Estimates, from a fitted model

# ML-estimated melting point [K]; ML-estimated Debye temperature θ_D [kelvins]; ML-estimated enthalpy of formation [eV/atom]; ML-estimated modulus of compression [GPa]; ML-estimated thermal conductivity λ [W/(m K)]
Sr$_3$Rb$_3$LaI$_{12}$, 834 114 -1.8 13 0.385
CaErGe4, 1260 283 -0.59 67 11.0
LaNi, 1138 170 -0.27 53 19.1
V$_4$H$_4$S, 1404 587 -0.44 140 14.4
Rb$_3$GaCl$_6$, 783 165 -2.0 15 0.63
Nd$_6$Si$_6$S$_{23}$Ir, 1494 293 -1.5 56 1.19
YS$_3$, 1411 296 -1.6 54 4.08
Dy$_2$Zn, 1243 212 -0.30 53 8.8